Properties predicted by machine learning (not simulated directly):

## ScAsS3 (Pna21)
ML-r2SCAN results
remark: without LO-TO splitting
maximum zone-center phonon frequency (no LO-TO splitting): 382 cm-1

## ScHf₄Mn₂ (I4/mmm, #139), (101) face
ML-PBEsol results
specific surface energy: 1.93 J m-2

## MoFeGe (F4̄3m, #216)
ML-r2SCAN results
predicted band gap Eg: 0.00 eV

## SrTa₄O₁₁ (P6₃22, #182)
ML-r2SCAN+rVV10 results
predicted band gap Eg: 4.05 eV